Estimates, from a fitted model

For each compound: ML-estimated band gap [electron volts]; ML-estimated heat conductivity [W/m·K]
Ge$_{0.72}$Sn$_{0.28}$Sb$_2$Te$_4$ = 0.38 0.66
Zn$_{0.94}$Ca$_{0.06}$Cd$_3$S$_4$ = 2.67 4.5
Li$_8$CO$_6$ = 6.44 3.3
BiOBr$_{0.23}$I$_{0.77}$ = 1.74 0.9
AgSN = 2.30 1.0
RbTbSe$_4$ = 1.69 1.1
Ba$_2$CuMoO$_6$ = 2.03 2.3
Nd$_2$Zr$_2$Se$_7$ (#227) = 0.87 0.8
SnTeS = 0.92 1.6
NaMgP = 1.88 4.5
Al$_2$Cu$_3$Si$_6$O$_{18}$ = 3.86 4.6
Na$_5$LiGe$_2$S$_7$ = 3.16 1.2
HoGd$_{0.18}$Cr$_{0.82}$O$_3$ (#62) = 3.36 3.1
Ir(SeO$_4$)$_2$ = 1.78 5.5
Rb$_2$TiCu$_2$Te$_4$ = 1.31 0.9
Si$_{0.32}$Ge$_{0.68}$ = 1.00 43